Surrogate-model predictions

Crystal	Case	Method	Migration barrier [eV]
3C-SiC	diffusion of interstitial Co, +1 charge state	ML-predicted r²SCAN	2.53